amorphous Zn0.39Al0.3Sn0.16Ge0.15O1.46; ML-r2SCAN+rVV10 (remark: a learned potential made the glass); formation energy: -2.1 eV/atom